According to ML-r2SCAN, HgP2F8 (P4/mcc) has a ⟨ω_ph⟩ of 366 cm^-1.
At the ML-r2SCAN level, triclinic CaMg9Al10NiTe2 (P-1) shows a L* (CIELAB colour) of 86.2.